Estimates, from a fitted model

Columns: ML-estimated average volume per atom [Å³/atom]; ML-estimated Debye temperature [K]; ML-estimated bulk modulus B [GPa]; ML-estimated T_m [K]; ML-estimated thermal conductivity λ [W/(m K)]
LiTb5Ag3: 25.4, 170, 53, 1075, 10.4
KAlFeP2HO9: 12.00, 490, 66, 1174, 3.02
ScTiGa: 18.77, 410, 92, 1711, 10.2
Te2Ta2O11: 12.28, 440, 111, 1569, 8.0
K3CoCl6O12: 16.81, 220, 19.8, 486, 1.28
AgP3H4C4O2: 13.47, 230, 12.2, 503, 1.75
Eu3Ni4Sn4: 21.2, 220, 70, 1371, 11.5
GdAl3: 19.83, 360, 73, 1656, 25.6